Surrogate-model predictions for possibly hypothetical materials (not calculations):

Within ML-RPBE, a (021)-oriented surface of strontium thulium magnesium sulfide (SrTm₅MgS₈) (Cm) is found to have a DFT (RPBE) adsorption energy for H* of -0.38 eV.
A (010)-oriented surface of ordered Bi₂Te₀.₅S₂.₅ (Cm) was studied in an ML model of the study of adsorption in HSE06+D4 (starting from r²SCAN+rVV10's structures), where its ΔE_ads of H (HSE06-D4) equals 0.19 eV.
A (0001)-oriented surface of Ir (P6₃/mmc) was studied in ML-r2SCAN meta-GGA, where its N adsorption energy (r2SCAN) equals -0.40 eV.
Within ML-RPBE, the (10-11) surface of La5Fe2Co10Ru3 (P-6m2) is found to have a DFT (RPBE) adsorption energy for H* of -0.64 eV.